1. hexagonal LaCrP [P63/mmc]: ML-r2SCAN speed of longitudinal sound waves 5.11 km/s